These calculated values have been blurred a little, so none is exact

Calculations on Al on Zr's site next to Si on Zr's site in m-ZrO2 with approximate HSE06 yield a ε(0/-1) referenced to the valence band edge of 1.31 eV.